Estimates, from a fitted model

For each compound: ML-estimated bulk modulus K [GPa]; ML-estimated thermal conductivity [W/(cm K)]; ML-estimated enthalpy of formation from the elements [eV/atom]; ML-estimated Debye temperature [kelvin]; ML-estimated volume per atom [Å³]
Mo3Br, 139 0.12 -0.07 283 17.23
Nb3Ga2S6, 78 0.027 -1.1 316 19.03
Cu2I2O, 30.3 0.012 -0.43 160 23.2
Y0.15AgTe2Sb0.85, 45.8 0.027 -0.25 175 28.3
Ba2Hf2CdGe5O17, 104 0.019 -2.6 372 14.97
HoSI3O7, 31.9 0.015 -1.5 189 19.38
HoTiB4, 207 0.61 -0.9 847 10.14
RuSO, 224 0.13 -1.0 542 12.35
Sn0.8Al0.2O1.926, 217 0.21 -2.2 573 11.17
GeC, 198 5.4 0.12 741 11.92
BaLa2Ta2N6, 135 0.023 -1.5 370 15.85
Al2In6HgS13, 63 0.012 -0.8 249 22.3
RhAs2.82P0.1, 142 0.10 -0.40 365 18.63
Pd16O7, 172 0.10 -0.31 255 12.89
KTa(SiO3)2, 79 0.032 -3.0 418 13.97
Sr2CaLaMn2Ru2S12, 65 0.013 -1.4 297 21.0